Surrogate-model predictions

We ran surrogate r2SCAN+rVV10 on monoclinic barium orthotitanate (10-1) on a rhombohedral LaSb5O12 (10-14) substrate and found that its work of separation is 1.32 J/m².

We ran surrogate r2SCAN+rVV10 on rhodium (001) in contact with tantalum hemicarbide (01−11) (anti-CdI2 structure) (remark: this method has passed no lab check, and failed one on pairs that react) and found that its work of separation is 5.08 J/m².

When cubic yttrium phosphide (100) on a hexagonal PtSb (10-10) substrate is calculated with surrogate r2SCAN+rVV10, the work of separation is 0.7 J/m².

When cubic BaNbO3 (110) on a rhombohedral molybdenum diboride (10-14) substrate is calculated with surrogate r2SCAN+rVV10, the work of separation is 1.54 J/m².

When orthorhombic scandium monosilicide (001) on a B3 aluminum antimonide (110) substrate is calculated with surrogate r2SCAN+rVV10 (remark: this method failed a lab check: work of separation), the work of separation is 1.23 J/m².

We ran surrogate r2SCAN+rVV10 on orthorhombic Ru5Si3 (010) on a monoclinic Ni3Sn4 (001) substrate and found that its work of separation is 3 J/m².

When cubic Laves phase MgCu2 (100) on a cubic YbHg (100) substrate is calculated with surrogate r2SCAN+rVV10, the work of separation is 2.24 J/m².

We ran surrogate r2SCAN+rVV10 on I4/mcm Mo2B(101) on Pm-3m HoTl(110) and found that its work of separation is 3.33 J/m².